Approximate values: calculated results with some random noise added.

Approximate DFT-r2SCAN puts the activation energy of diffusion for W-vacancy-assisted migration of W-site vanadium in bcc W at 5.90 eV.
The short answer is that the approximate DFT-r2SCAN activation energy of diffusion for Ge migration by the vacancy mechanism in Au (Fm-3m, fcc, on Au's site, paired with a vacancy of Au) is about 0.14 eV.
In this work, the activation energy of diffusion for In migration by the vacancy mechanism in Ta (Im-3m, bcc, on Ta's site, paired with a vacancy of Ta) at the approximate DFT-r2SCAN level is 3.7 eV.
Evaluating the activation energy of diffusion for Mo-vacancy-assisted migration of Mo-site Al in bcc Mo with approximate DFT-r2SCAN gives about 4.0 eV.
Using approximate DFT-r2SCAN, we find that the activation energy of diffusion for Pt-vacancy-assisted migration of Pt-site Ag in fcc Pt is 1.27 eV.
Entry for Al-vacancy-assisted migration of Al-site Zr in fcc Al: approximate DFT-r2SCAN activation energy of diffusion = 2.2 eV.
Approximate DFT-r2SCAN predicts the activation energy of diffusion for Ti-vacancy-assisted migration of Ti-site Ag in hcp Ti to be about 3.17 eV.
Based on approximate DFT-r2SCAN, the activation energy of diffusion for Rh-vacancy-assisted migration of Rh-site In in fcc Rh is estimated at about 3.8 eV.
Q: What is the approximate DFT-r2SCAN activation energy of diffusion for In migration by the vacancy mechanism in Ti (P63/mmc, hcp, on Ti's site, paired with a vacancy of Ti)? A: about 2.6 eV.
Note that the approximate DFT-r2SCAN activation energy of diffusion for Mo migration by the vacancy mechanism in Ag (Fm-3m, fcc, on Ag's site, paired with a vacancy of Ag) is 1.87 eV.
